# Output of a DFT surrogate for real and hypothetical materials

Calculations on Mn₇Ir (P6̄m2, #187) with ML-r2SCAN yield a largest local moment of 3.76 μB. Calculations on Co₇Ag (P6̄m2, #187) with ML-r2SCAN yield a largest local moment of 2.02 μB.